Tb2Th3P2Sb4 has an ML-estimated formation enthalpy that is -1.3 eV/atom.

As discussed, the ML-estimated volume per atom V₀ of Y2U2GeH4Se13 is 23.1 Å³.